Estimated by a model fitted to DFT

Q: What does ML-estimated r2SCAN+rVV10 give for P4/nmm InBi(001) on Pm-3m YPd3(111)?
A: The work of separation is 1.88 J/m².

Q: What does ML-estimated r2SCAN+rVV10 give for Zn(0001) on Zr-ended CaZrO3(010) (orthorhombic perovskite structure) (remark: this method failed a lab check: a work of adhesion's change between two substrates)?
A: The work of separation is 0.81 J/m².

Task: estimate the ML-estimated r2SCAN+rVV10 result for the face-centered cubic Ni(100)/tetragonal Sr3Ti2O7(001) interface (remark: this method failed a lab check: work of separation).
Answer: work of separation 0.94 J/m²

Task: estimate the ML-estimated r2SCAN+rVV10 result for the fcc Cu(100)/cubic Laves phase YNi2(111) interface.
Answer: work of separation 3.04 J/m²

Q: What does ML-estimated r2SCAN+rVV10 give for the rhombohedral LiPb(10-11)/cubic TiW(100) [bcc (100)] interface?
A: The work of separation is 2.37 J/m².

Task: estimate the ML-estimated r2SCAN+rVV10 result for P3121 GeO2(10-10) on P-3m1 Ba5Ta4O15(0001).
Answer: work of separation 0.41 J/m²

Task: estimate the ML-estimated r2SCAN+rVV10 result for the rhombohedral RbSmSe2(10-11)/trigonal SrMg2Bi2(0001) interface.
Answer: work of separation 0.49 J/m²

Q: What does ML-estimated r2SCAN+rVV10 give for the cubic Fe3O4(100)/tetragonal ZnSnAs2(100) interface (remark: this method failed a lab check: work of separation)?
A: The work of separation is 1.09 J/m².

Task: estimate the ML-estimated r2SCAN+rVV10 result for the cubic ScAs(100)/hexagonal LaZn5(10-10) interface.
Answer: work of separation 1.54 J/m²

Task: estimate the ML-estimated r2SCAN+rVV10 result for the orthorhombic CuTe(001)/cubic PtSn2(111) interface.
Answer: work of separation 0.46 J/m²

Q: What does ML-estimated r2SCAN+rVV10 give for the face-centered cubic Ag(100)/PbFCl-type LaSF(101) interface (remark: this method failed a lab check: work of separation)?
A: The work of separation is 0.91 J/m².

Q: What does ML-estimated r2SCAN+rVV10 give for Pmn21 Cu2ZnSiS4(010) on P63mc GaN(10-10)?
A: The work of separation is 0.73 J/m².

Q: What does ML-estimated r2SCAN+rVV10 give for Pm-3m TiRe(100) on Cc Cu2GeSe3(010) (remark: this method failed a lab check: work of separation)?
A: The work of separation is 3.27 J/m².

Q: What does ML-estimated r2SCAN+rVV10 give for the orthorhombic PtGe(001)/cubic ZrB12(100) interface?
A: The work of separation is 2.46 J/m².

Q: What does ML-estimated r2SCAN+rVV10 give for P42/mnm Ti2N(210) on Im-3m W(100)?
A: The work of separation is 5.05 J/m².

Task: estimate the ML-estimated r2SCAN+rVV10 result for Zr(0001)/LaInO3(001) (remark: this method failed a lab check: a work of adhesion's change between two substrates).
Answer: work of separation 3.93 J/m²

Task: estimate the ML-estimated r2SCAN+rVV10 result for the cubic LaSn3(100)/L12 ScRh3(100) interface.
Answer: work of separation 3.68 J/m²

Task: estimate the ML-estimated r2SCAN+rVV10 result for Ru(0001) on B-ended Mo2B(001) (CuAl2 structure) (remark: this method has passed no lab check, and failed one on pairs that react).
Answer: work of separation 5.05 J/m²

Task: estimate the ML-estimated r2SCAN+rVV10 result for F-43m AgI(110) on Pnma LaInO3(100).
Answer: work of separation 0.5 J/m²

Q: What does ML-estimated r2SCAN+rVV10 give for the β-W(100)/cubic TiW(100) [bcc (100)] interface?
A: The work of separation is 5.2 J/m².

Q: What does ML-estimated r2SCAN+rVV10 give for CuAu(101)/Al-terminated Ti2AlN(0001) (remark: this method has passed no lab check, and failed one on pairs that react)?
A: The work of separation is 3.06 J/m².

Task: estimate the ML-estimated r2SCAN+rVV10 result for the cubic Mo3Ge(100)/trigonal CaMg2N2(10-11) interface (remark: this method failed a lab check: work of separation).
Answer: work of separation 2.18 J/m²

Task: estimate the ML-estimated r2SCAN+rVV10 result for I4/mmm TiAl3(001) on I41/a SrZnF4(001) (remark: this method failed a lab check: work of separation).
Answer: work of separation 1.17 J/m²

Q: What does ML-estimated r2SCAN+rVV10 give for Fm-3m YSb(100) on Fm-3m PbS(111) (remark: this method failed a lab check: work of separation)?
A: The work of separation is 0.55 J/m².

Task: estimate the ML-estimated r2SCAN+rVV10 result for Pm-3m Pd3Sn(110) on Fm-3m KI(110) (remark: this method failed a lab check: work of separation).
Answer: work of separation 0.85 J/m²

Task: estimate the ML-estimated r2SCAN+rVV10 result for the monoclinic MoO2(100)/bcc Cr(100) interface.
Answer: work of separation 2.53 J/m²

Task: estimate the ML-estimated r2SCAN+rVV10 result for the rhombohedral Y2C(0001)/orthorhombic Ag2GeS3(100) interface (remark: this method failed a lab check: work of separation).
Answer: work of separation 2.46 J/m²

Task: estimate the ML-estimated r2SCAN+rVV10 result for I41/amd Sn(100) on P63mc CdSe(0001)A (remark: this method failed a lab check: work of separation).
Answer: work of separation 0.89 J/m²

Q: What does ML-estimated r2SCAN+rVV10 give for the tetragonal NbAs(001)/cubic NbO(100) interface?
A: The work of separation is 4.03 J/m².

Q: What does ML-estimated r2SCAN+rVV10 give for the hexagonal Sr(10-10)/bcc Li(111) interface?
A: The work of separation is 0.83 J/m².

Task: estimate the ML-estimated r2SCAN+rVV10 result for the hexagonal Ti2GaC(0001)/cubic ScPd3(110) interface.
Answer: work of separation 4.43 J/m²

Task: estimate the ML-estimated r2SCAN+rVV10 result for P63/mmc PtSn(10-11) on P42/mnm MgF2(110) (remark: this method failed a lab check: work of separation).
Answer: work of separation 0.66 J/m²